These calculated values have been blurred a little, so none is exact

approximate HSE06 run on 4H-silicon carbide (P6_3mc, #186), vanadium at the Si position adjacent to As at the Si position finished: (+2/+1) defect level below the bottom of the conduction band = 2.68 eV
approximate HSE06 run on monoclinic HfO2 (P21/c), Y on Hf's site next to interstitial Cu finished: (+1/0) defect level above the top of the valence band = 2.57 eV
approximate HSE06 run on α-alumina, interstitial Cu adjacent to La at the Al position (remark: the host may rearrange around La_Al–Cu_i(-1)) finished: (+1/-1) defect level above the top of the valence band = 6.8 eV